Output of a DFT surrogate for real and hypothetical materials (not simulated directly)

ML-r²SCAN+rVV10 gives LuPo [P-6m2] a reflectance at the dip of 27.7 %.

ML-r²SCAN gives In2Ga2Ge2Pd9 [P4/mmm] a cohesion energy of 4.19 eV/atom.